Rough figures, taken from calculations and perturbed at random

Within approximate HSE, a complex of C on the Si site and a Mg substitutional on Si in 4H-carborundum is found to have a complex binding energy (energy released on pairing) for Fermi level at the conduction band minimum of 0.32 eV.

Within approximate HSE, a complex of a Be substitutional on Ga and an As monovacancy in GaAs (gallium monoarsenide) (remark: v_As can rearrange into a lower defect) is found to have a complex binding energy (energy released on pairing) for neutral pair from neutral constituents of 1.76 eV.

A complex of a C substitutional on Al and a La substitutional on Al in sapphire (aluminum(III) oxide) was studied in approximate HSE, where its complex binding energy (energy released on pairing) for C_Al^{•} + La_Al^{×} → (C_Al–La_Al)^{•} equals 0.49 eV.

A complex of a Ti substitutional on Si and a Si monovacancy in beta-trisilicon tetranitride was studied in approximate HSE (remark: Ti_Si–v_Si(-4) may not be converged; Ti_Si–v_Si can rearrange into a lower defect; v_Si(-4) may not be converged; v_Si can rearrange into a lower defect), where its complex binding energy (energy released on pairing) for Fermi level at the conduction band minimum equals -0.62 eV.

Within approximate HSE, La on Ca's site next to Na on Ca's site in CaF2 (space group Fm-3m) (remark: the host may rearrange around La_Ca–Na_Ca(-2); the host may rearrange around La_Ca(-1)) is found to have a complex binding energy (energy released on pairing) for La_Ca′ + Na_Ca′ → (La_Ca–Na_Ca)′′ of 0.19 eV.

A complex of a C substitutional on O and a Mg substitutional on Si in low quartz (silicon(IV) oxide) was studied in approximate HSE (remark: C_O–Mg_Si(+1) may not be converged), where its transition level ε(0/+) measured from the VBM equals 4.7 eV.

Si on B's site next to Si on B's site in BN (space group F-43m) was studied in approximate HSE, where its transition level ε(+/2+) measured from the VBM equals 3.59 eV.

N on O's site next to Ta on Hf's site in HfO2 (space group Pca21) was studied in approximate HSE (remark: some electrons of N_O–Ta_Hf(-3) may be the host's own), where its complex binding energy (energy released on pairing) for N_O′ + Ta_Hf′′ → (N_O–Ta_Hf)′′′ equals 0.4 eV.